Predictions of a model fitted to DFT for real and hypothetical materials (not calculations)

compound, space group, case, functional, remark, result
ZnO(0001) with a TaB2 overlayer, -, -, ML-r2SCAN with HSE06 band edges, this method failed a lab check, Ec − EF at the interface -0.5 eV
ZrOsSe, No. 216, -, ML-r2SCAN, -, formation energy from the elements -0.6 eV atom⁻¹
CsEuI3, No. 198, "(210) slab, from the bulk band edges", ML-r2SCAN+rVV10, -, E_vac − E_VBM 3.6 eV
CuMn2O4, P4122, -, ML-r2SCAN+U, -, plasma frequency 0.8 eV
β-Ga2O3(100) with an AuCu3 overlayer, -, -, ML-r2SCAN, -, interface energy 1.6 J m-2
TlLaSe2, No. 194, "thallium vacancy diffusion, ion charge: 2, path: the easiest", ML-r2SCAN on a learned potential's paths, -, activation energy for migration 0.9 eV
RuSbTe, No. 31, (010) slab, ML-r2SCAN, -, workfunction 4.7 eV
Ni2SiP, Pbca, -, ML-PBEsol, -, bulk resistivity at room temperature 28 μΩ·cm
Ba2PtNi, No. 74, -, ML-r2SCAN, -, predicted band gap 0.0 eV
Ta2Te2O11, No. 14, -, ML-r2SCAN, without LO-TO splitting, ω_max(Γ) 939 cm-1
"non-crystalline SiO2–TeO2–B2O3–K2O (57.8 mol% SiO2, 21.7 mol% TeO2, 10.8 mol% B2O3, 9.6 mol% K2O)", -, -, ML-r2SCAN with HSE06's shift, a learned potential made the glass; this method failed a lab check, predicted Tauc band gap 4.4 eV
Sr2NbO4, No. 64, (001) slab, ML-r2SCAN, -, workfunction 2.5 eV